Machine-learning estimates, not calculations

| compound | method | remark | separation work [J/m^2] |
|---|---|---|---|
| body-centered cubic Ta(111) grown on tetragonal TaP(001) | ML-estimated r2SCAN+rVV10 | - | 4.98 |
| hexagonal Re(10-10) grown on MoSi2-type OsAl₂(110) | ML-estimated r2SCAN+rVV10 | this method failed a lab check: work of separation | 4.85 |
| tetragonal Sn(101) grown on trigonal MgAl₂C₂(0001) | ML-estimated r2SCAN+rVV10 | this method failed a lab check: work of separation | 1 |
| monoclinic Sr₂Ru₃O₁₀(100) grown on body-centered cubic W(100) | ML-estimated r2SCAN+rVV10 | - | 3.89 |
| cubic ZrN(100) grown on tetragonal MgF₂(100) | ML-estimated r2SCAN+rVV10 | this method failed a lab check: work of separation | 0.73 |
| Fm-3m Al(100) on Pnma IrGe(001) | ML-estimated r2SCAN+rVV10 | - | 2.98 |
| P63/mmc MnSb(10-10) on Cmcm CaTi2O4(010) | ML-estimated r2SCAN+rVV10 | - | 1.2 |
| orthorhombic CuTe(001) grown on orthorhombic TlAgTe(101) | ML-estimated r2SCAN+rVV10 | this method failed a lab check: work of separation | 0.31 |
| Fm-3m HgF2(111) on P-3m1 Mg3Sb2(10-11) | ML-estimated r2SCAN+rVV10 | - | 2.28 |
| fcc Cu(100) grown on cubic KCl(110) | ML-estimated r2SCAN+rVV10 | this method failed a lab check: work of separation | 0.46 |
| hexagonal YSi₂(10-11) grown on orthorhombic perovskite YScO₃(100) | ML-estimated r2SCAN+rVV10 | this method failed a lab check: work of separation | 1.39 |
| Im-3m V(100) on Pm-3m HoTl(110) | ML-estimated r2SCAN+rVV10 | - | 2.89 |